Compound	Space group	Theory	Result
C9H20Cl2V2O5Pt	P-1	ML-HSE06 hybrid DFT	estimated band gap including spin-orbit coupling 3.6 eV
manganese aluminum silicide (MnAl2Si2)	C2/m	ML-r2SCAN meta-GGA	longitudinal wave speed c_L 7.0 km s⁻¹